Machine-learning estimates, not calculations

| Crystal | Method | Remark | Work of separation [J/m²] |
|---|---|---|---|
| P6/mmm MgB2(10-10) on Fm-3m ZrO2(111) | ML-r2SCAN+rVV10 | this method failed a lab check: work of separation | 2.37 |
| Rb2Se(110) (Fm-3m) covered by W2B(001) (I4/mcm) | ML-r2SCAN+rVV10 | this method failed a lab check: work of separation | 1.24 |
| Fm-3m Ni(100) on P-31m Ta2N(11-2-1) | ML-r2SCAN+rVV10 | - | 4.73 |
| P63/mmc Ta2GaC(0001) on P42/mnm RuO2(101) | ML-r2SCAN+rVV10 | - | 5.12 |
| Ti5Si3(10-11) (P6_3/mcm) covered by IrGe(101) (Pnma) | ML-r2SCAN+rVV10 | - | 4.21 |
| Mo2C(111) (Pbcn) covered by Pt2Ge3(100) (Pnma) | ML-r2SCAN+rVV10 | - | 3.67 |
| HfSiO4(110) (I4_1/amd) covered by CuAu(101) (P4/mmm) | ML-r2SCAN+rVV10 | this method failed a lab check: work of separation | 0.91 |
| PdTe(10-10) (P6_3/mmc) covered by Nb(111) (Im-3m) | ML-r2SCAN+rVV10 | - | 3.23 |
| I41/amd Zr9S2(101) on I4/mmm TiAl3(112) | ML-r2SCAN+rVV10 | - | 2.9 |
| C2/m TaSb2(10-1) on Pm-3m TbMg(100) | ML-r2SCAN+rVV10 | - | 2.42 |
| HfGeO4(103) (I4_1/a) covered by Nb4AlC3(0001) (P6_3/mmc) | ML-r2SCAN+rVV10 | this method failed a lab check: work of separation | 3.22 |
| SiC(110) (F-43m) covered by Sn(110) (I4_1/amd) | ML-r2SCAN+rVV10 | this method failed a lab check: work of separation | 2.14 |